A fitted model's guesses for materials that may not exist

According to ML-DFT (r2SCAN), Sr₃B₂O₆ (space group P1) has a theoretical minimum κL of 1.03 W/m·K.

According to ML-DFT (r2SCAN), La₅Cu₄Ga (space group P4/mmm) (remark: probably metallic, and in good metals electrons carry most of the heat) has a theoretical minimum κL of 0.463 W/m·K.

At the ML-DFT (r2SCAN) level, La₂Ni₄AgZn₃ (space group P4̄m2) (remark: probably metallic, and in good metals electrons carry most of the heat) shows a theoretical minimum κL of 0.615 W/m·K.

At the ML-DFT (r2SCAN) level, Ti₆Ag₂Rh₃W₃ (space group Amm2) (remark: probably metallic, and in good metals electrons carry most of the heat) shows a theoretical minimum κL of 0.93 W/m·K.

According to ML-r2SCAN+rVV10, Sr3As2O (space group Pbam) has a theoretical minimum κL of 0.620 W/m·K.

According to ML-DFT (r2SCAN), Rh4InSn6 (space group I-42m) (remark: probably metallic, and in good metals electrons carry most of the heat) has a theoretical minimum κL of 0.670 W/m·K.

According to ML-DFT (r2SCAN), Sc₅SbP₄ (space group Pmm2) (remark: probably metallic, and in good metals electrons carry most of the heat) has a theoretical minimum κL of 1.08 W/m·K.

At the ML-DFT (r2SCAN) level, MgPt₂W (space group P4/mmm) (remark: probably metallic, and in good metals electrons carry most of the heat) shows a theoretical minimum κL of 0.88 W/m·K.

According to ML-DFT (r2SCAN), Fe3VN4 (space group P-43m) (remark: probably metallic, and in good metals electrons carry most of the heat) has a theoretical minimum κL of 1.51 W/m·K.

At the ML-DFT (r2SCAN) level, HfNp₂FeRh₂Al₃ (space group Amm2) (remark: probably metallic, and in good metals electrons carry most of the heat) shows a theoretical minimum κL of 0.713 W/m·K.

According to ML-DFT (r2SCAN), TiTc₂ (space group I4/mmm) (remark: probably metallic, and in good metals electrons carry most of the heat) has a theoretical minimum κL of 1.30 W/m·K.

According to ML-DFT (r2SCAN), Pa₂CrSbPd₂O₁₂ (space group P1̄) has a theoretical minimum κL of 1.24 W/m·K.